Calculated results with some random noise added

{"compound": "diamond cubic Si", "system": "Bi_Si substitution next to a silicon vacancy", "method": "approximate HSE06", "pair binding energy at total charge +1 [eV]": 1.28}
{"compound": "monoclinic HfO2", "space_group": "P21/c", "system": "Y_Hf-F_i complex", "method": "approximate HSE06", "remark": "Y_Hf–F_i(0) can rearrange into a lower defect; the host may rearrange around Y_Hf–F_i(0); Y_Hf–F_i can rearrange into a lower defect; F_i(+1) can rearrange into a lower defect; F_i can rearrange into a lower defect", "defect-pair binding energy for Y_Hf(-1) + F_i(+1) → Y_Hf–F_i(0) [eV]": 0.78}